Surrogate-model predictions

monoclinic ZrO2 (space group P21/c), one As atom in place of a host O atom in the first coordination shell of interstitial F by surrogate HSE06 → fixed-charge binding energy for As_O(+5) + F_i(-1) → As_O–F_i(+4) 2.44 eV
monoclinic Ga2O3, Sc substituting for Ga next to Zn at a site normally held by Ga by ML-estimated HSE06 → energy released by the reaction Sc_Ga(0) + Zn_Ga(+1) → Sc_Ga–Zn_Ga(+1) 0.05 eV
silicon, B on Si's site next to interstitial K by ML-HSE06 → fixed-charge binding energy for B_Si(-1) + K_i(+1) → B_Si–K_i(0) 0.35 eV
monoclinic HfO2, complex of the K_i defect and the K_i defect at nearest-neighbour separation by ML-HSE06 → binding energy of the pair in charge state +2 -0.12 eV
Hf0.5Zr0.5O2 in hafnia's polar orthorhombic form, with Hf and Zr in alternate (001) planes, Ag_Hf-Y_Zr pair by ML-estimated HSE06 → binding energy (attraction positive) for Ag_Hf(0) + Y_Zr(-1) → Ag_Hf–Y_Zr(-1) 0.51 eV
4H-SiC (space group P63mc), B on the C site next to an extra, interstitial Fe atom by ML-estimated HSE06 → binding energy at E_F = mid-gap 1.08 eV
wurtzite GaN (space group P63mc), complex of sodium substituting for gallium and tin at a gallium site by ML-HSE06 → binding energy (positive if they attract) (Na_Ga(0) + Sn_Ga(+1) → Na_Ga–Sn_Ga(+1)) 0.26 eV
wurtzite AlN, nearest-neighbor pair of a W_Al substitution and a scandium atom occupying an aluminum site by ML-HSE06 → charge-neutral pair binding energy 0.24 eV
β-Si3N4 (space group P63/m), complex of the Mn_Si substitutional defect and the N_i defect at nearest-neighbour separation by ML-predicted HSE06 → equilibrium binding energy at the valence band's top 0.07 eV
α-quartz SiO2, P substituting for O next to Re replacing a Si atom by surrogate HSE06 → binding energy (positive if they attract) (P_O(-1) + Re_Si(-1) → P_O–Re_Si(-2)) 0.4 eV
α-Ge, Te substituting for Ge immediately neighbouring Bi at a site normally held by Ge by ML-predicted HSE06 → neutral complex dissociation energy 0.33 eV
wurtzite ZnO, interstitial Be next to interstitial F by ML-HSE06 → binding energy in the neutral charge state 3.5 eV
BN (space group F-43m), In substituting for B paired with Sb on the B site by ML-HSE06 → binding energy (attraction positive) for In_B(0) + Sb_B(-2) → In_B–Sb_B(-2) 0.45 eV
zinc-blende SiGe, phosphorus on the silicon site next to palladium replacing a silicon atom, an ordered alloy by estimated HSE06 → equilibrium binding energy at the conduction band's bottom 0.6 eV
rutile GeO2 (space group P42/mnm), Br on O's site next to interstitial C by ML-HSE06 → pair binding energy at total charge +3 -0.65 eV
zircon, ZrSiO4, 1NN complex of Ga occupying one Si site with Ga at a site normally held by Si by ML-predicted HSE06 → binding energy of the neutral pair 0.68 eV